crystal; space group; case; method; remark; result
La₆In₃TeS₇; P6₃/mcm; -; ML-r2SCAN+rVV10; -; interband ε2 (1 eV) 12.2
MgBeTe₂; I4̄2d; -; ML-r2SCAN+rVV10; -; electron mass (along c) 0.52 m_e
NaCu3S2; Ibam; -; ML-r2SCAN shifted to the HSE06 gap; -; refractive index at 589 nm (along c) 2.61
Mn3NbCuNi; Pmmm; -; ML-DFT-r2SCAN; -; spin polarisation at Fermi level -4 %
MnRh₂O₄; Fd3̄m; -; ML-r2SCAN and HSE06; -; electronic polarisability 11.8 Å³ per formula unit
Cs₂Ba₂O₃; P2₁/c; -; ML-DFT-r2SCAN; -; elastic constant (C13) 22 GPa
IrAlCrBSe₆; P1; -; ML-r2SCAN+rVV10; -; magnetisation 0.050 T
Ce₂Zr₃Mn₂Si₂C₃; C2/m; -; ML-DFT-r2SCAN; -; size of the spin polarisation at Fermi level 0.3 %
MnSb₄TeS₆; C2/m; -; ML-r2SCAN+rVV10; -; Curie Weiss temperature -74 K
Ca₂SiS₄; Pnma; N_S center, in the growth limit that most favours this defect; ML-r2SCAN with HSE06 band edges; further charges may be stable; formation energy with Fermi level at valence band top (charge +1) 3.03 eV
Ac4Y2Fe2O11; C2/m; -; ML-r2SCAN+U; -; gap slope with pressure -20 meV/GPa
La2W3Se12; C2/c; -; ML-DFT-r2SCAN; -; elastic constant (C12) 18 GPa